crystal; functional; remark; Young's modulus of elasticity [GPa]
amorphous ZnO-In₂O₃-GeO₂ (22.7 mol% In₂O₃ and 20.9 mol% GeO₂, balance ZnO); ML-r2SCAN+rVV10; a learned potential made the glass; 95
amorphous Te49B34Co17; ML-r²SCAN; "a learned potential made the glass; the modulus is about 15% above a fully relaxed glass's"; 39.2
amorphous La₀.₈₉Na₀.₀₈Zn₀.₀₃O₁.₂₈N₀.₀₈; ML-r2SCAN+rVV10; a learned potential made the glass; 72
amorphous Si₀.₂₅C₀.₆₂N₀.₁₃ (density 3.084 g/cm³); ML-r2SCAN+rVV10; a learned potential made the glass; 354
amorphous Cr75B15P10; ML-r²SCAN; "a learned potential made the glass; the modulus is about 15% above a fully relaxed glass's"; 165
Fe₈₉Si₇Mo₄ glass; ML-r²SCAN; "a learned potential made the glass; the modulus is about 15% above a fully relaxed glass's"; 151
amorphous Si74Al20Zn6 oxide; ML-r2SCAN+rVV10; a learned potential made the glass; 71
amorphous As₄₇Te₃₆Se₁₇; ML-r2SCAN+rVV10; a learned potential made the glass; 18.7
amorphous Cu38Si35Al27 oxide; ML-r2SCAN+rVV10; a learned potential made the glass; 82
amorphous Si59Zn41 oxide; ML-r2SCAN+rVV10; a learned potential made the glass; 67
amorphous Zr₆₆H₃₄ (density 1.927 g/cm³); ML-r2SCAN+rVV10; a learned potential made the glass; 82
amorphous Co48Cr27B25; ML-r²SCAN; "a learned potential made the glass; the modulus is about 15% above a fully relaxed glass's"; 187
amorphous In₂O₃-TiO₂-WO₃ (23.8 mol% TiO₂ and 17.5 mol% WO₃, balance In₂O₃); ML-r2SCAN+rVV10; a learned potential made the glass; 100
Co₇₁B₁₅P₁₄ glass; ML-r²SCAN; "a learned potential made the glass; the modulus is about 15% above a fully relaxed glass's"; 176
amorphous Si₀.₇₂H₀.₂₈ (density 1.885 g/cm³); ML-r2SCAN+rVV10; a learned potential made the glass; 64
amorphous Al₂O₃-MgO-WO₃ (20.8 mol% MgO and 19.2 mol% WO₃, balance Al₂O₃); ML-r2SCAN+rVV10; a learned potential made the glass; 127
amorphous ZrO₂-SiO₂-TiO₂-Al₂O₃ (29.3 mol% SiO₂, 12.6 mol% TiO₂ and 4.7 mol% Al₂O₃, balance ZrO₂); ML-r2SCAN+rVV10; a learned potential made the glass; 110
amorphous SiO₂-P₂O₅-MgO (18 mol% MgO and 12.4 mol% P₂O₅, balance SiO₂); ML-r2SCAN+rVV10; a learned potential made the glass; 64
Ta₅₄Al₂₆Si₂₀ glass; ML-r²SCAN; "a learned potential made the glass; the modulus is about 15% above a fully relaxed glass's"; 183
amorphous Al76B16Na8 oxide; ML-r2SCAN+rVV10; a learned potential made the glass; 124
W₆₀Ir₃₂Au₈ glass; ML-r²SCAN; "a learned potential made the glass; the modulus is about 15% above a fully relaxed glass's"; 205
amorphous Ga50In37W13 oxide; ML-r2SCAN+rVV10; a learned potential made the glass; 97
amorphous Ir94Sc6 oxide; ML-r2SCAN+rVV10; a learned potential made the glass; 90
amorphous P₂O₅-MgO (36.1 mol% P₂O₅, balance MgO); ML-r2SCAN+rVV10; a learned potential made the glass; 72